A machine-learned model estimated all of the following values to approximate the stated functional; they are not calculations or measurements. Some random noise has been added.

We report the ML-predicted HSE06 neutral-pair binding energy (positive when the pair is more stable than its separate neutral parts) for a complex of substitutional In on the Si site and Y on the Ge sublattice at nearest-neighbour separation in SiGe, ordered as zinc blende (the real alloy is random) as 0.8 eV.
If ML-predicted HSE06 is used for Cl at an interstitial site bound to the vacancy-dopant cluster C4V in Ge (Fd-3m), the resulting neutral-interstitial binding energy is about 3.8 eV.
Next is one Pt atom in place of a host Si atom next to interstitial Ag in silicon, where ML-predicted HSE06 puts the pair stabilization energy (energy saved by combining two neutral defects into a neutral complex) at about 1.81 eV.
The predicted binding energy (separated minus paired, all defects neutral) for the Al_Si substitutional defect adjacent to the Ta interstitial in SiGe, using ML-predicted HSE06, is about 1.5 eV.
System: the Mn interstitial adjacent to a single Zr interstitial in Si (Fd-3m); functional: ML-predicted HSE06; binding energy (energy released when two neutral defects form a neutral pair): 1.2 eV.
As for Mn at an interstitial site held at a vacancy with four As on neighbouring lattice sites in silicon, the incremental binding energy (separate cluster and interstitial minus the combined complex, all neutral) with ML-predicted HSE06 comes out at about 1.8 eV.
The predicted binding energy (energy released when two neutral defects form a neutral pair) for SiGe, ordered as zinc blende (the real alloy is random) with substitutional O on the Ge site sitting right next to a single Se atom replacing Ge, using ML-predicted HSE06, is 2.0 eV.
Going by ML-predicted HSE06, the binding energy for the Co-on-Si substitution and one Cu atom in place of a host Si atom on neighbouring sites in Si (Fd-3m) (remark: all defects neutral) should be 0.9 eV.
